# Neural-network predictions for real and hypothetical materials (not simulated directly)

| Formula | Method | Remark | Result |
|---|---|---|---|
| SiYSrOxNy glass (Si:Y:Sr = 58:28:14, O:N = 92:8) | ML-DFT-r2SCAN | a learned potential made the glass | predicted E_gap (incl. tail states) 4.03 eV |
| MgSiOxNy glass (Mg:Si = 51:49, O:N = 95:5) | ML-DFT-HSE06 | a learned potential made the glass | predicted E_gap (incl. tail states) 4.82 eV |
| Sc0.6Si0.28Al0.12O1.64 glass | ML-DFT-HSE06 | a learned potential made the glass | predicted E_gap (incl. tail states) 5.43 eV |
| SiSrOxNy glass (Si:Sr = 54:46, O:N = 68:32) | ML-DFT-r2SCAN | a learned potential made the glass | predicted E_gap (incl. tail states) 3.00 eV |
| Si0.55Ti0.36Sr0.09O1.91 glass | ML-DFT-r2SCAN | a learned potential made the glass | predicted E_gap (incl. tail states) 3.26 eV |
| amorphous As20Si12S30Se38 | ML-r²SCAN+D3 | a learned potential made the glass | predicted band gap excluding tail states 2.10 eV |
| Al0.36Si0.25La0.24Y0.15O1.625 glass | ML-DFT-HSE06 | a learned potential made the glass | predicted E_gap (incl. tail states) 5.54 eV |
| Si0.06Sb0.51Se0.43 glass | ML-DFT-HSE06 | a learned potential made the glass | predicted band gap excluding tail states 1.53 eV |